Estimates, from a fitted model

Each compound, then its ML-estimated volume per atom [Å³ per atom]
BaSr₂V₂O₈ (barium strontium vanadium oxide): 14.7
zirconium monogermanide: 18.6
Ca₅MnTe₉Sn₉O₃₃: 16.4
TbHSeO₅: 12.2
TbAgS₂ (terbium silver sulfide): 22
Ca4.9Ba0.1P8: 23
Pnma LiScSe₂O₆: 13.6
intermetallic TaMn₅ (C2/m): 13.0
Sr₂AlFeO₅ (strontium aluminum iron oxide): 13.1
Ta₂NiF₁₂ (tantalum nickel fluoride) (P1̄): 13.5
Ag₃NbS₄ (silver niobium sulfide): 25
P1̄ SAsTe₄N₂O₆: 18.7
KFeN₂O₇: 13.4
Rb₄Ca₃Te₂O₁₁: 16.2
Cs₆Tl₃Sb₄F₃₃: 18.5
Pnma CaZrO₀.₂S₂.₈: 21
Cs₃Ba₆Ga₂As₇ (cesium barium gallium arsenide): 35
Pna21 Ga3I7: 40
CaCrAs2O7: 12.8
AgH₁₁C₄S₃Cu₃: 11.4
Rb₉ErSb₃P: 42
TbO₂Ge₂: 16.4
AgBiTeS: 26
AlC26Cl4H12O2W12: 12.7
GdIn3Ni: 22
CsSbP2S6: 26
K₂Y₄Ge₃TeC₂: 24
Na₂NiAsO₄F: 12.3
NaBe2BO3Cl2: 14.8
Sm₂Sn₂S₇ (samarium tin sulfide): 22
intermetallic PrPbAu: 26
P4/nmm SbMnAsO: 20